Crystal, Symmetry, System, Method, Remark, Result
Y2O2S, #164, -, ML-HSE06, -, predicted band gap 4.11 eV
(0001)-oriented Na7Cr3NiO12 surface, #147, from the bulk band edges, ML-HSE06, -, ionization potential (IP) 4.26 eV
La3In3Si9Ru2Au10, #123, -, ML-r2SCAN+rVV10, -, B0 124 GPa
CaGa4Sn4Se6S3, #2, -, ML-HSE06, -, predicted band gap 1.27 eV
Os(0001) on MoSi2(101) (molybdenum disilicide structure), -, -, ML-r2SCAN+rVV10, this method failed a lab check, interfacial work of separation 4.65 J/m2
L12 ScRh3(100) on top of trigonal SiO2(10-10), -, -, ML-r2SCAN+rVV10 with HSE06 band edges, this method failed a lab check, electron Schottky barrier 3.35 eV
"β-Ga2O3/β-AlGa0.75In0.25O3 heterostructure, coherently strained to (001)-oriented β-Al1.5In0.25Ga0.25O3", -, -, an ML model of a dielectric-dependent hybrid + SOC, this method failed a lab check, conduction band offset of the second layer with respect to the first layer 0.52 eV
amorphous In55Si34Ni11 oxide, -, -, ML-r2SCAN+rVV10, a learned potential made the glass, E-modulus 91 GPa
"non-crystalline germanium-silicon-tellurium (17 at.% Ge, 7 at.% Si and 76 at.% Te)", -, -, ML-r2SCAN+D3, a learned potential made the glass, predicted electronic band gap ignoring tail states 0.98 eV
LaTi2Ir2, #139, -, ML-r2SCAN, -, shear elastic modulus 31.7 GPa
(11-20)-oriented In2Ga6Sn surface, #164, -, ML-r2SCAN+rVV10, -, WF 4.20 eV
Ba8CS6, #225, -, ML-GW (G₀W₀@HSE06), -, predicted band gap 1.63 eV
Be4CdS5, #156, -, ML-r2SCAN, -, electronic dielectric constant 5.12
Fe6Rh2Pt, P-3m1, -, ML-r2SCAN, -, formation energy -0.18 eV/atom
Mo3Zn3N, Fd-3m, (311) surface, ML-r2SCAN, -, WF 4.22 eV
Tl3Zn2InMo2O12, #38, -, ML-r2SCAN+U, -, average electron effective mass 1.71 mₑ
Bi, R-3m, dilute Sn solute, ML-r2SCAN+rVV10, -, solution enthalpy referenced to the pure solute element 0.24 eV
MnAl3PC5, #121, -, ML-r2SCAN+rVV10, -, predicted band gap 0.41 eV
Sb3Sn4, #166, -, ML-optB86b-vdW, -, formation energy -0.03 eV/atom
amorphous Zn58In32Ta10 oxide, -, -, ML-r2SCAN+rVV10, a learned potential made the glass, E-modulus 99 GPa
Ba2GeO4, #14, chromium-for-germanium substitution, ML-HSE06, further charges may be stable, acceptor level (0/−) above Ev 4.33 eV
"cubic CuI(110) grown on cubic Ge(100), fit 3", -, -, ML-r2SCAN+rVV10 with HSE06 band edges, -, valence band offset of the film with respect to the substrate -0.86 eV
"CdTe/ZnSe heterostructure, coherently strained to (001)-oriented In0.25Al0.75As", -, -, ML-HSE06 + SOC, this method failed a lab check, conduction band offset of the second layer with respect to the first layer 0.14 eV
Mg2ZnGe3Pt2, #25, -, ML-HSE06, -, predicted band gap 0.00 eV